{"formula": "Cd2MgGeO4", "sg": "No. 13", "xc": "ML-hybrid DFT (HSE06)", "total magnetic moment per atom [μ_B/atom]": 0.000}